Estimates, from a fitted model

Columns: ML-estimated static dielectric constant; ML-estimated point of fusion [K]; ML-estimated band gap [eV]; ML-estimated highest zone-centre phonon frequency [wavenumbers]
Eu2CdSnO6 = 16.8 1940 2.98 647
Mg8Al3P5O25 = 6.2 1741 7.86 1174
N2OZr2 = 24.4 2609 2.89 715
AgLuWSO8 = 11.0 1175 3.56 1170
SrLa2In2O7 = 25.1 2068 4.06 666
LiMgVS4 = 10.0 1074 1.55 493
Sr5Eu6Dy4Co3O23 = 18.3 2032 2.71 647
PrTaGeO6 (Pnma) = 28.9 1942 4.17 893
SrS3 = 11.3 1068 2.48 472
Sr4NdBi3O10 = 22.8 1536 3.12 645
AgVHg2O4 = 11.8 1144 2.14 796
BaO4PRb = 10.1 1531 7.12 1044
LiMg0.94Zn0.06VO4 = 8.7 1422 3.35 902
TmInO3 = 12.1 2344 3.75 633
SrNbO2As (I4/mcm) = 37.2 1810 0.89 626
Ho0.99Ag0.01MnO3 = 17.3 2108 1.34 646
Ni0.513Fe1.9696Ca0.4924O4 (Fd-3m) = 14.9 1754 1.87 700